Estimated by a model fitted to DFT

At the ML-predicted HSE06 level, a Fe_i interstitial beside a Mg atom occupying a Ga site in wurtzite GaN (space group P63mc) shows a Fermi-level-dependent binding energy at the valence band's top of 1.87 eV.

At the ML-estimated HSE level, Ca on Hf's site next to interstitial vanadium (V, which isn't a vacancy) in HfO2 (space group Pca21) shows a complex binding energy (energy released on pairing) for (Ca_{Hf}–vanadium_{i})^{4-} from Ca_{Hf}^{2-} + vanadium_{i}^{2-} of -0.24 eV.

At the surrogate HSE06 level, a C atom at an interstitial site beside La in place of one B atom in zinc-blende BN shows a binding energy (positive if they attract) (Fermi level at the conduction band's bottom) of 1.55 eV.

According to surrogate HSE06, interstitial H next to interstitial H in bixbyite In2O3 (space group Ia-3) has a fixed-charge binding energy (q = +2) of -0.28 eV.

According to ML-HSE06, an In atom occupying a Zn site paired with a Re atom occupying a Zn site in zincite (ZnO) has a E_B (neutral) of -0.42 eV.

At the estimated HSE06 level, the Ga_i-Li_i pair in β-Ga2O3 shows a binding energy (positive if they attract) (between neutral defects) of -0.02 eV.

At the ML-predicted HSE06 level, Na on Ga's site next to O on As's site in CuAu-I ordered InGaAs2 (an ordered alloy) shows a fixed-charge binding energy (q = -1) of 1.81 eV.

According to ML-estimated HSE06, Se on O's site next to a vacancy of Zr in Hf0.5Zr0.5O2 in hafnia's polar orthorhombic form, with Hf and Zr in alternate (001) planes has a binding energy for Se_O(+2) + v_Zr(0) → Se_O–v_Zr(+2) of 5.81 eV.

According to ML-HSE06, a complex of Mg occupying one Al site and a single In atom replacing Al at nearest-neighbour separation in theta-Al2O3 has a defect-pair binding energy for In_Al(0) + Mg_Al(0) → In_Al–Mg_Al(0) of 0.15 eV.

According to ML-estimated HSE06, the nearest-neighbour pair of Ag at a site normally held by Ti and interstitial Li in anatase TiO2 (space group I41/amd) has a neutral binding energy of 2.91 eV.

According to surrogate HSE06, the Be_Si-Cl_i complex in 4H-SiC (space group P63mc) has a binding energy (attraction positive) for Be_Si(-2) + Cl_i(+1) → Be_Si–Cl_i(-1) of 2.57 eV.

At the ML-predicted HSE06 level, a complex of silicon in place of one yttrium atom and a potassium interstitial in cubic Y2O3 shows a binding energy in the neutral charge state of 2.06 eV.

According to estimated HSE06, F on O's site next to Ti on Zn's site in InGaZnO4 (space group P2/m) (an ordered alloy) has a charge-neutral pair binding energy of -0.77 eV.

According to ML-predicted HSE06, interstitial C as a nearest neighbour of H at an interstitial site in sphalerite (ZnS) has a binding energy when E_F lies at the valence band's top of -0.59 eV.

According to ML-predicted HSE06, the Ge_Sn-N_O complex in tetragonal rutile SnO2 has a defect-pair binding energy for Ge_Sn(0) + N_O(+2) → Ge_Sn–N_O(+2) of 0.86 eV.

At the estimated HSE06 level, a vacancy of O next to interstitial F in monoclinic ZrO2 shows a pair binding energy at total charge +1 of 1.62 eV.